Estimates for ideal, clean interfaces

Pbcn W2C(010) on P6422 TaSi2(10-11); surrogate r2SCAN+rVV10; work of separation: 4.36 J/m²
P63/mmc Ti(10-10) on R-3m NiCl2(0001); surrogate r2SCAN+rVV10 (remark: this method failed a lab check: work of separation); work of separation: 0.53 J/m²
Ta5N6(0001) [P63/mcm]/BaTe3(100) [P-421m] interface; surrogate r2SCAN+rVV10 (remark: this method failed a lab check: work of separation); work of separation: 2.08 J/m²
NbIr(110) [P4/mmm]/BaTiO3(100) [Amm2] interface; surrogate r2SCAN+rVV10 (remark: this method failed a lab check: work of separation); work of separation: 3.27 J/m²
F-43m TiNiSn(100) on P63/mmc InGaO3(11-20); surrogate r2SCAN+rVV10; work of separation: 2.35 J/m²
Imm2 Cu2GeTe3(010) on P213 ZrOS(100); surrogate r2SCAN+rVV10 (remark: this method failed a lab check: work of separation); work of separation: 0.78 J/m²
Ag(111) [Fm-3m]/RbI(110) [Fm-3m] interface; surrogate r2SCAN+rVV10 (remark: this method failed a lab check: work of separation); work of separation: 0.39 J/m²
Sc5Ge3(10-10) [P63/mcm]/SrAgP(10-10) [P63/mmc] interface; surrogate r2SCAN+rVV10 (remark: this method failed a lab check: work of separation); work of separation: 1.73 J/m²
P63/mmc Dy(10-10) on Cmc21 Gd3GaO6(110); surrogate r2SCAN+rVV10 (remark: this method failed a lab check: work of separation); work of separation: 1.98 J/m²
I4/mcm CoSn2(110) on R-3m BaGeF6(11-20); surrogate r2SCAN+rVV10 (remark: this method failed a lab check: work of separation); work of separation: 0.32 J/m²
ZrC(100) [Fm-3m]/Na2PtO2(001) [Immm] interface; surrogate r2SCAN+rVV10 (remark: this method failed a lab check: work of separation); work of separation: 0.64 J/m²
AlF3(01-12) [R-3c]/MgTe2(100) [Pa-3] interface; surrogate r2SCAN+rVV10; work of separation: 1 J/m²
Bi(0001) [R-3m]/ZrRh3(100) [Pm-3m] interface; surrogate r2SCAN+rVV10; work of separation: 2.41 J/m²
F-43m InP(111)A on C2/m As2Te3(001); surrogate r2SCAN+rVV10; work of separation: 0.57 J/m²
LaMg3(100) [Fm-3m]/SrCO3(101) [Pnma] interface; surrogate r2SCAN+rVV10 (remark: this method failed a lab check: work of separation); work of separation: 0.99 J/m²
P63/mmc Re(10-10) on Pmc21 InGaN2(010) [wurtzite (10-10)]; surrogate r2SCAN+rVV10 (remark: this method failed a lab check: work of separation); work of separation: 2.88 J/m²
NiAl(110) [Pm-3m]/Hf3Te2(001) [I4/mmm] interface; surrogate r2SCAN+rVV10; work of separation: 0.5 J/m²
Zr5Ge3(10-10) [P63/mcm]/TiW(110) [Fd-3m] [bcc (110)] interface; surrogate r2SCAN+rVV10; work of separation: 4.37 J/m²
Hf(10-11) [P63/mmc]/Na3As(0001) [P63/mmc] interface; surrogate r2SCAN+rVV10 (remark: this method failed a lab check: work of separation); work of separation: 1.18 J/m²
TaGe2(10-11) [P6222]/GeTe(111) [Fm-3m] interface; surrogate r2SCAN+rVV10 (remark: this method failed a lab check: work of separation); work of separation: 1.27 J/m²
P-3m1 SrMg2Sb2(0001) on P6322 BaAl2O4(0001); surrogate r2SCAN+rVV10; work of separation: 1.56 J/m²
NaMgF3(101) [Pnma]/Na4OI2(001) [I4/mmm] interface; surrogate r2SCAN+rVV10; work of separation: 0.26 J/m²
Cmcm YGe3(010) on P42/nmc ZrO2(001); surrogate r2SCAN+rVV10 (remark: this method failed a lab check: work of separation); work of separation: 1.54 J/m²
NbGa3(001) [I4/mmm]/NaLuS2(10-14) [R-3m] interface; surrogate r2SCAN+rVV10 (remark: this method failed a lab check: work of separation); work of separation: 1.47 J/m²
Y(0001) on In2O3(01−12) (corundum structure); surrogate r2SCAN+rVV10 (remark: this method failed a lab check: a work of adhesion's change between two substrates); work of separation: 5.27 J/m²
WC(11-20) [P-6m2]/Cu3Al(001) [Pmmn] interface; surrogate r2SCAN+rVV10; work of separation: 3.43 J/m²
Fm-3m Au(100) on Fm-3m Pt(111); surrogate r2SCAN+rVV10; work of separation: 3.09 J/m²
PaIr3(110) [Pm-3m]/BaSrTi2O6(100) [I4mm] [perovskite (110)] interface; surrogate r2SCAN+rVV10 (remark: this method failed a lab check: work of separation); work of separation: 2.12 J/m²
KCl(100) [Fm-3m]/YCuS2(100) [Pnma] interface; surrogate r2SCAN+rVV10; work of separation: 0.3 J/m²
Th(110) [Fm-3m]/KLaO2(10-14) [R-3m] interface; surrogate r2SCAN+rVV10 (remark: this method failed a lab check: work of separation); work of separation: 1.13 J/m²
YCu5(10-10) [P6/mmm]/Zn2V2O7(021) [C2/m] interface; surrogate r2SCAN+rVV10 (remark: this method failed a lab check: work of separation); work of separation: 2.35 J/m²
Cu2GeTe3(121) [Imm2]/ZrS(001) [P4/nmm] interface; surrogate r2SCAN+rVV10; work of separation: 0.69 J/m²